Compound & Functional & Remark & Interfacial work of separation [J/m2] \\
\hline
film of RbF (100) [Fm-3m] on AlInAs2 (100) [P-4m2] [zincblende (110)], fit 2 & ML-r2SCAN+rVV10 & this method failed a lab check & 0.3 \\
film of Mo (111) [Im-3m] on BaTiO3 (100) [P4mm] & ML-r2SCAN+rVV10 & this method failed a lab check & 2.5 \\